Predictions of a model fitted to DFT for possibly hypothetical materials (not first-principles results)

## cubic LuPd (100)/rhombohedral CuAlO2 (01-12) Schottky contact
ML-r2SCAN+rVV10 with HSE06 band edges results
remark: this method failed a lab check
n-type SBH: 1.16 eV

## MgCO3 (10−14) covered by Na (110)
ML-r2SCAN+rVV10 with HSE06 band edges results
n-type SBH: 1.29 eV

## Au2Bi/β-Ga2O3 (-201) interface
ML-DFT-r2SCAN results
energy per unit interface area: 1.00 J/m^2

## indium tin silicon oxide glass (In0.64Sn0.19Si0.17O1.68)
ML-DFT-r2SCAN results
remark: a learned potential made the glass
static relative permittivity ε_r: 13.8

## hexagonal K3P (0001)/cubic BaSnO3 (100) interface
ML-r2SCAN+rVV10 with HSE06 band edges results
valence band offset E_v(film) − E_v(substrate): 2.33 eV

## amorphous Sn50Zn36Mg14 oxide
ML-DFT-r2SCAN results
remark: a learned potential made the glass
static relative permittivity ε_r: 14.1

## monoclinic C2HoKO6 (space group C2/c)
ML-r2SCAN, over all directions results
electron effective mass: 1.28 mₑ

## As in Cu at 700 K
ML-DFT-r2SCAN results
free energy of grain boundary segregation: -0.59 eV

## CaC2O2N2 (space group R3c), (11-20) surface, from the bulk band edges
ML-DFT-HSE06 results
E_vac − E_VBM: 6.57 eV

## tetragonal hafnium cobalt germanide (Hf4Co4Ge7) (space group I4/mmm), (213)-oriented surface
ML-DFT-r2SCAN results
surface energy: 1.77 J/m^2

## orthorhombic cadmium zinc iodide (Cd2ZnI6) (space group Ccce)
ML-DFT-r2SCAN results
static dielectric constant κ: 8.4

## monoclinic Ba2Cu11In6Mn2Ni (space group P2_1/m), (100)-oriented surface
ML-DFT-r2SCAN results
WF: 3.41 eV

## monoclinic TeO2 (tellurium dioxide) (space group C2/c), F replacing Te
ML-DFT-HSE06 results
remark: further charges may be stable
trap level E_t − E_v (+1/0): 0.75 eV

## Ge-Se-In-Sb glass (26 at.% Se, 17 at.% In and 6 at.% Sb, balance Ge)
ML-DFT-r2SCAN results
remark: a learned potential made the glass
static relative permittivity ε_r: 27.2

## RhAs/O-terminated diamond (100) interface
ML-r2SCAN with HSE06 band edges results
remark: this method failed a lab check
n-type SBH: 2.91 eV

## rhombohedral Y3Mg18AlGa5 intermetallic (space group R-3m)
ML-DFT-r2SCAN results
G-modulus: 32.5 GPa

## monoclinic FePt (iron platinum) (space group P2_1/c), (10-1)-oriented surface
ML-DFT-r2SCAN results
WF: 4.73 eV

## silicon tungsten oxide glass (Si0.63W0.37O2.37)
ML-r2SCAN+rVV10 results
remark: a learned potential made the glass
density (d): 3.67 g cm⁻³

## InAs0.75P0.25/Al0.3125Ga0.6875As0.625Sb0.375 on AlSb(001)
ML-HSE06 + SOC results
remark: this method failed a lab check
valence band offset E_v(first layer) − E_v(second layer): -0.36 eV

## Ge7TiO16 (space group Cmmm)
ML-r2SCAN+rVV10 results
bulk elastic modulus: 258 GPa

## yttrium scandium silicon aluminum oxide glass (Y0.3Sc0.27Si0.23Al0.2O1.615)
ML-DFT-HSE06 results
remark: a learned potential made the glass
estimated band gap including tail states: 5.49 eV

## (Nb0.67P0.33)2O5 glass
ML-r2SCAN with HSE06's shift results
remark: a learned potential made the glass; this method failed a lab check
estimated band gap energy by the Tauc method: 4.21 eV

## orthorhombic HfSi2 (hafnium disilicide) (space group Cmcm), (130)-oriented surface
ML-DFT-PBEsol results
surface energy: 1.79 J/m^2

## rhombohedral magnesium calcium oxide (MgCaO2) (space group R-3m)
ML-r2SCANh results
static dielectric constant κ: 13.7